These calculated values have been blurred a little, so none is exact.

The predicted electron barrier for LaS deposited on c-BN(110) (remark: this method failed its lab check), using approximate r2SCAN with HSE06 band edges, is about 1.1 eV.
Applied to the Pt(100)/single-layer MoS₂ junction (remark: this method failed a lab check: a barrier's change between two contacts, against spectra), approximate r2SCAN+rVV10 with HSE06 band edges gives the electron barrier as about 0.72 eV.
We report the approximate r2SCAN+rVV10 with HSE06 band edges electron barrier for R-3m Bi(0001) on F-43m ZnS(100) (remark: this method failed a lab check: a barrier's change between two metals on one substrate) as 1.96 eV.
Evaluating the electron barrier for Fddd TiGe2(111) on I4/mmm Pr2O2Te(102) (remark: this method failed a lab check: a barrier's change between two metals on one substrate; 4f levels left out) with approximate r2SCAN+rVV10 with HSE06 band edges gives 0.84 eV.
With exchange and correlation described by approximate r2SCAN with HSE06 band edges, the electron barrier for Os deposited on GaP(100) (remark: this method failed a lab check: a barrier's change between two contacts on one III–V crystal; this method failed a lab check: a barrier's change between two nitrides or other such compounds on Si or Ge) is about 1.0 eV.
For P6/mmm YSi2(11-20) on P-3m1 Mg3Sb2(10-11) (remark: this method failed a lab check: a barrier's change between two metals on one substrate), the electron barrier expected from approximate r2SCAN+rVV10 with HSE06 band edges is about 0.51 eV.
The value we adopt for the approximate r2SCAN with HSE06 band edges electron barrier of IrGa deposited on 6H-SiC(0001̄) (remark: this method failed its lab check) is 1.58 eV.
As for ZrNi₂Si₂ deposited on InP(100) (remark: this method failed its lab check), the electron barrier with approximate r2SCAN with HSE06 band edges comes out at about 0.82 eV.
Going by approximate r2SCAN+rVV10 with HSE06 band edges, the electron barrier for the Ru(0001)/single-layer arsenene junction (remark: this method failed a lab check: a barrier's change between two contacts, against spectra) should be 0.79 eV.
This section concerns Pt(001) on TiO2(110) (rutile structure), whose electron barrier in approximate r2SCAN+rVV10 with HSE06 band edges is about 1.01 eV.
Approximate r2SCAN+rVV10 with HSE06 band edges predicts the electron barrier for TiW(110) [bcc (110)] on CdTe(110) (remark: this method failed a lab check: a barrier's change between two metals on one substrate) to be -0.21 eV.
Modelling Co(0001) deposited on TiO₂(100) (rutile structure) with approximate r2SCAN+rVV10 with HSE06 band edges, one finds that the electron barrier is about 0.36 eV.
For a system consisting of TaB₂(101̄1) on In₂O₃(110) (remark: this method failed a lab check: a barrier's change between two metals on one substrate), the approximate r2SCAN+rVV10 with HSE06 band edges electron barrier is about -0.7 eV.
